Learned estimates of DFT results.

Within ML-r2SCAN with HSE06 band edges, the PdTe2–diamond(100) interface (remark: this method failed a lab check) is found to have an electron barrier height of 4.09 eV.

Within ML-r2SCAN+rVV10, monolayer HfS2 on Ru(11-20) is found to have an unrelaxed work of separation W_sep of 2.78 J/m2.

Within an ML model of a dielectric-dependent hybrid + spin-orbit coupling, the CaZr0.75Sn0.25O3/Ba0.5Sr0.5TiO3 heterojunction, pseudomorphic on LaAl0.75Ga0.25O3(001) (remark: this method failed a lab check) is found to have a ΔEv (first layer relative to the second layer) of -0.80 eV.

Cu18Sc17IrO36 (P-3m1) was studied in ML-r2SCANh, where its estimated energy band gap equals 2.83 eV.